{"formula": "Cd(0001) on LiTaO3(10−10) (lithium niobate structure)", "xc": "ML-r²SCAN+rVV10 with HSE06 band edges", "Schottky barrier height for electrons [eV]": 0.94}
{"formula": "TiAl(101) bonded to SrMoO₄(001)", "xc": "ML-r²SCAN+rVV10 with HSE06 band edges", "Schottky barrier height for electrons [eV]": 0.60}